Estimates for ideal, clean interfaces

We ran estimated r2SCAN+rVV10 on Y2C3(110) on Tc(0001) and found that its work of separation is 2.71 J/m². When Pnma SrZrO3(101) on Fm-3m NaCl(100) is calculated with estimated r2SCAN+rVV10, the work of separation is 1.1 J/m². When Ni5Ge3(100) on LuNiSb(110) is calculated with estimated r2SCAN+rVV10 (remark: this method failed a lab check: work of separation), the work of separation is 2.71 J/m². We ran estimated r2SCAN+rVV10 on C2/c LiTa3O8(110) on Pm-3m BaSnO3(110) and found that its work of separation is 1.12 J/m². We ran estimated r2SCAN+rVV10 on WSi2(001) on TaB(010) and found that its work of separation is 5.45 J/m². When TiN(100) on FePt(100) is calculated with estimated r2SCAN+rVV10, the work of separation is 2.61 J/m². When Sr4P2O(001) on K2PdCl4(001) is calculated with estimated r2SCAN+rVV10, the work of separation is 0.85 J/m². We ran estimated r2SCAN+rVV10 on ScRh3(100) on ZrCoBi(100) (remark: this method failed a lab check: work of separation) and found that its work of separation is 3.72 J/m². We ran estimated r2SCAN+rVV10 on Fd-3m YNi2(110) on I4/mmm Sr4P2O(001) (remark: this method failed a lab check: work of separation) and found that its work of separation is 1.68 J/m². We ran estimated r2SCAN+rVV10 on PdHg(110) on Pt(100) and found that its work of separation is 2.97 J/m². When Fe3Al(110) on Sn(100) is calculated with estimated r2SCAN+rVV10, the work of separation is 2.3 J/m². When TiC(100) on TlI(111) is calculated with estimated r2SCAN+rVV10 (remark: this method failed a lab check: work of separation), the work of separation is 0.47 J/m². We ran estimated r2SCAN+rVV10 on Ti2O(10-10) on YN(100) (remark: this method failed a lab check: work of separation) and found that its work of separation is 2.04 J/m². We ran estimated r2SCAN+rVV10 on LaRh(111) on Dy(10-10) and found that its work of separation is 2.03 J/m². When Mo2B(001) on MgAg(111) is calculated with estimated r2SCAN+rVV10, the work of separation is 2.72 J/m². We ran estimated r2SCAN+rVV10 on LaCuO3(11-20) on Ti2AlC(0001) and found that its work of separation is 7.82 J/m². When Ce(111) on Si-terminated La2SiO5(010) (X1 oxyorthosilicate type) is calculated with estimated r2SCAN+rVV10 (remark: this method failed a lab check: a work of adhesion's change between two substrates), the work of separation is 1.28 J/m². We ran estimated r2SCAN+rVV10 on BaSrTi2O6(110) [perovskite (100)] on cubic SrZrO3(100) and found that its work of separation is 3.15 J/m². When MgAg(110) on PtSn(10-10) is calculated with estimated r2SCAN+rVV10, the work of separation is 1.75 J/m². When Im-3m Mo(110) on Pm-3m SrTiO3(110) is calculated with estimated r2SCAN+rVV10 (remark: this method failed a lab check: work of separation), the work of separation is 2.01 J/m². We ran estimated r2SCAN+rVV10 on PrMg(110) on YB4(100) and found that its work of separation is 2.29 J/m². When K(110) on CaF2(110) is calculated with estimated r2SCAN+rVV10 (remark: this method failed a lab check: work of separation), the work of separation is 0.37 J/m². When MgAu(110) on ThTe(110) is calculated with estimated r2SCAN+rVV10, the work of separation is 1.48 J/m². We ran estimated r2SCAN+rVV10 on Pm-3m LiTl(110) on P4/mbm V3B2(100) and found that its work of separation is 2.42 J/m².